# Surrogate-model predictions for real and hypothetical materials (not simulated directly)

compound  space group  method  remark  result
La$_{4}$Si$_{3}$Sn$_{3}$TeS  Cmm2  ML-DFT-r2SCAN  -  stiffness coefficient c$_{44}$ 34.8 GPa
Mo$_{2}$SnO$_{7}$  Pnma  ML-DFT-r2SCAN  -  bulk modulus under hydrostatic loading 53 GPa
rhombohedral KSmS$_{2}$(10$\bar{1}$4)/kesterite-type CZTS(100)  -  ML-r²SCAN+rVV10 with HSE06 band edges  4f levels left out  conduction band offset ΔE$_{c}$ (positive if lower in Cu$_{2}$ZnSnS$_{4}$) 1.59 eV
Ba41Ca6Ge6Pd6  Cmce  ML-DFT-r2SCAN  -  reflectance (λ = 450 nm) 40.9 %